Estimates, from a fitted model

Columns: ML-estimated volume modulus [GPa]; ML-estimated formation enthalpy [eV/atom]; ML-estimated Debye temperature [K]
La0.95Cr0.05YTe3: 53, -1.65, 198
Ca0.92Sr0.08Se2O5: 30.9, -1.67, 279
Sr3In2F2O5: 104, -2.87, 372
BiCoSeO (No. 129): 73, -0.73, 207
CsCoBr3: 15.8, -1.31, 130
Fe(ClO3)3: 22.8, -0.30, 266
PdCl4 (palladium tetrachloride): 15.7, -0.41, 166
BiSc3(BO3)4: 147, -2.93, 522
RbSb4EuFe4 (No. 123): 41.1, -0.34, 209
Ni4Sb6.73Sn5.27: 86, -0.22, 253
Fe13Co4: 168, -0.05, 464
Li6Co3B2W6O27: 113, -2.23, 423
Lu0.92Sc0.08Co2: 135, -0.30, 288
P21/c Y4Mn3O10: 162, -3.14, 490
NiP4Si: 123, -0.35, 540
P6/mcc Be3Al1.96Rh0.04Si6O18: 179, -3.17, 793
SmNaSe2: 39.1, -1.91, 239
Sr4GaZrN5: 88, -1.10, 362
BaAl3: 45.7, -0.27, 322
YbAl9Ni2 (No. 191): 98, -0.41, 440
I-4 Ta9AsO25: 185, -2.91, 393
ScClO: 42.5, -3.34, 358
SmTa2AgO7: 148, -2.91, 375
FeSeO: 107, -0.88, 380